# Machine-learning estimates for materials that may not exist (not simulated directly)

We ran ML-r2SCAN on Y2CoRe2B10 (No. 55) and found that its unscreened plasma frequency is 2.12 eV.

When SrSe6Cl (No. 187) is calculated with ML-PBEsol, the electron-phonon resistivity at 300 K is 45.6 uOhm cm.

When barium vacancy diffusion in Ba5SiGeAs6 (No. 44) (ion charge: 2, path: the easiest) is calculated with ML-r2SCAN+rVV10 on a learned potential's paths, the migration barrier is 0.88 eV.

When C6H8Ca2N4O6S (No. 2) is calculated with ML-r2SCAN+rVV10, the B0 is 34.0 GPa.

We ran ML-r2SCAN with HSE06's shift on melt-quenched amorphous Ca0.84Sc0.16O1.08 (remark: a learned potential made the glass; this method failed a lab check) and found that its predicted Eg (Tauc) is 4.60 eV.

When an YAg/InGaP2(110) Schottky contact is calculated with ML-r2SCAN, the γ_int is -1.62 J m-2.

We ran ML-r2SCAN on MoTl on a-ZrO2, with 2 O/nm² at the interface (remark: a learned potential made the glass; this method failed a lab check) and found that its Φm,eff is 4.30 eV.

When Cu2CdSiTe2S2 (No. 145) is calculated with ML-r2SCAN, the directionally averaged lattice thermal conductivity κl at 300 K for a monoisotopic composition (Peierls–Boltzmann equation, r2SCAN) is 2.64 W/mK.

When the (001) facet of V12Pt3Al (No. 47) is calculated with ML-r2SCAN, the specific surface energy is 2.69 J m-2.

We ran ML-r2SCAN+rVV10 with HSE06 band edges on Fd-3m PrMg2(110) on R-3m RbSmS2(10-14) (remark: this method failed a lab check; 4f levels left out) and found that its Ec − EF at the interface is 0.33 eV.

We ran ML-r2SCAN on a solid solution of thallium in molybdenum at a temperature of 750 K and found that its grain-boundary segregation free energy ΔG_seg is -1.33 eV.

We ran ML-r2SCAN+rVV10 with HSE06 band edges on the Pm-3m NdCd(111)/Fm-3m ThO2(111) contact, coincidence cell 3 (remark: this method failed a lab check; 4f levels left out) and found that its Ec − EF at the interface is 1.33 eV.

When Zn0.375Cd0.625S0.6875Te0.3125/Ga0.375Al0.625As, pseudomorphic on InP(110) is calculated with ML-HSE06 + spin-orbit coupling (remark: this method failed a lab check), the electron barrier from Zn0.375Cd0.625S0.6875Te0.3125 into Al0.625Ga0.375As is 0.52 eV.

When HgBe4Te4Se (R3m) is calculated with ML-HSE06, the predicted energy gap is 1.92 eV.

When the monolayer InSe/PdTe2 interface is calculated with ML-r2SCAN+rVV10 with HSE06 band edges (remark: this method failed a lab check), the Ec − EF at the interface is 0.66 eV.

We ran ML-r2SCAN+rVV10 on the monolayer MoSi2N4/ZrSiS interface and found that its Wad (unrelaxed) is 0.32 J m-2.

We ran ML-r2SCAN on BiYGa2O6 (No. 26) and found that its CBM effective mass is 0.73 m0.

When antisite selenium on the mercury sublattice in MgHg2Se3 (No. 44) is calculated with ML-HSE06 (remark: further charges may be stable), the (0/+) level relative to the valence band maximum is 0.41 eV.

We ran ML-r2SCAN on CuHfSnO5 (No. 19) (at 300 K) and found that its lattice thermal conductivity κ_pure of isotopically pure material is 3.9 W/mK.

We ran ML-r2SCAN on the (11-20) facet of NaGaGe (No. 194) and found that its specific surface energy is 0.63 J m-2.

We ran ML-r2SCAN on ZnSiMo5Pt3 (No. 1) and found that its ΔHf is -0.29 eV per atom.

When amorphous Al91Y5La4 oxide is calculated with ML-r2SCAN+rVV10 (remark: a learned potential made the glass), the tensile modulus is 147 GPa.

We ran ML-r2SCAN+rVV10 with HSE06 band edges on the Im-3m Ta(110)/Fm-3m MgS(100) contact (remark: this method failed a lab check) and found that its Ec − EF at the interface is 0.32 eV.

We ran ML-r2SCAN+rVV10 on melt-quenched amorphous S-Ge (25 at.% Ge, balance S) (remark: a learned potential made the glass) and found that its gravimetric density is 2.48 g/cm3.